H10C11Br3N2 [P-1, #2]; ML-r2SCAN+rVV10; net magnetization 0.001 Bohr magnetons per atom
Cs4Sn2Ge2Te3S3 [C2/c, #15]; ML-r2SCAN+rVV10 shifted to the HSE06 gap; theoretical maximum power conversion efficiency of a 0.5 μm thick solar cell from direct absorption 21.1 %
Y-Zr-Cu compound YZr3Cu8 [R3m, #160]; ML-r²SCAN; luminous transmittance of a 10 nm thick film 28.6 %
BaTl2F8 (barium thallium fluoride) [I422, #97]; ML-r²SCAN; frequency of the highest polar LO mode 486 cm-1